Properties predicted by machine learning for possibly hypothetical materials (not first-principles results)

With ML-DFT-r2SCAN, we obtain for Ru₄Cr₃NbTi₂₀ [Immm, orthorhombic] (remark: without LO-TO splitting) a highest zone-center phonon of 331 cm-1. Calculations on AlLi₆Br₃N₂ [R-3, rhombohedral] with ML-DFT-r2SCAN (remark: without LO-TO splitting) yield a highest zone-center phonon of 741 cm-1. With ML-r²SCAN+rVV10, we obtain for Hf₂CrS₆ [C2/m, monoclinic] (remark: without LO-TO splitting) a highest zone-center phonon of 344 cm-1. Calculations on Ba2Sr4Mo3O15 [P21/c] with ML-PBE0 (remark: without LO-TO splitting) yield a highest zone-center phonon of 869 cm-1. With ML-DFT-r2SCAN, we obtain for Ta₂Ba₄O₉ [P6₃mc, hexagonal] (remark: without LO-TO splitting) a highest zone-center phonon of 815 cm-1. With ML-r²SCAN+rVV10, we obtain for TlAs₄IO₆ [P6/mmm, hexagonal] (remark: without LO-TO splitting) a highest zone-center phonon of 786 cm-1. Calculations on LiGeO₂F [Pbca, orthorhombic] with ML-DFT-r2SCAN (remark: without LO-TO splitting) yield a highest zone-center phonon of 897 cm-1. Calculations on Al₇AsTe₁₆O₄₄ [P1, triclinic] with ML-DFT-r2SCAN (remark: without LO-TO splitting) yield a highest zone-center phonon of 869 cm-1. With ML-DFT-r2SCAN, we obtain for NaLiCdO2 [P3m1] (remark: without LO-TO splitting) a highest zone-center phonon of 534 cm-1. With ML-r²SCAN+rVV10, we obtain for ZnHg₂S₃ [Pc, monoclinic] (remark: without LO-TO splitting) a highest zone-center phonon of 321 cm-1. With ML-DFT-r2SCAN, we obtain for SnAgNi₂Sc₂Sr₃ [P4/nmm, tetragonal] (remark: without LO-TO splitting) a highest zone-center phonon of 240 cm-1. Calculations on Cs2KAgF6 [Fm-3m] with ML-DFT-r2SCAN (remark: without LO-TO splitting) yield a highest zone-center phonon of 474 cm-1. Calculations on CaCrO(AsO4) [P212121] with ML-r²SCAN+U (remark: without LO-TO splitting) yield a highest zone-center phonon of 908 cm-1. Calculations on Ca₃SbN [Pm-3m, cubic] with ML-DFT-r2SCAN (remark: without LO-TO splitting) yield a highest zone-center phonon of 318 cm-1. Calculations on Nb₂GePdBr₁₀O₂ [I-42m, tetragonal] with ML-DFT-r2SCAN (remark: without LO-TO splitting) yield a highest zone-center phonon of 791 cm-1. Calculations on CaScPF2 [P3m1] with ML-HSEsol (remark: without LO-TO splitting) yield a highest zone-center phonon of 414 cm-1. Calculations on Ga₂Zn₃CdNa₂S₈ [P1, triclinic] with ML-DFT-r2SCAN (remark: without LO-TO splitting) yield a highest zone-center phonon of 362 cm-1. Calculations on Hf₂Ba₃S₇ [Pnma, orthorhombic] with ML-r²SCANh (remark: without LO-TO splitting) yield a highest zone-center phonon of 419 cm-1. Calculations on AlCaCsF₆ [P-1, triclinic] with ML-DFT-r2SCAN (remark: without LO-TO splitting) yield a highest zone-center phonon of 653 cm-1. With ML-DFT-r2SCAN, we obtain for sodalite-type Na₄Ga₃Ge₃O₁₂BH₄ (remark: without LO-TO splitting) a highest zone-center phonon of 2446 cm-1. With ML-r²SCAN+rVV10, we obtain for Ca₂Sr₂P₃ [C2/m, monoclinic] (remark: without LO-TO splitting) a highest zone-center phonon of 358 cm-1. Calculations on CdBe₃Se₄ [P2₁, monoclinic] with ML-r²SCAN+rVV10 (remark: without LO-TO splitting) yield a highest zone-center phonon of 560 cm-1. Calculations on BaAg2O2 [I41/amd] with ML-PBE0 (remark: without LO-TO splitting) yield a highest zone-center phonon of 535 cm-1. With ML-DFT-r2SCAN, we obtain for NaHf2N3 [P-3m1] (remark: without LO-TO splitting) a highest zone-center phonon of 655 cm-1.